Machine-learning estimates, not calculations

Compound & System & Method & Binding energy (Fermi level at mid-gap) [eV] \\
\hline
α-Al2O3 & Mo on Al's site next to Sn on Al's site & ML-predicted HSE06 & -0.21 \\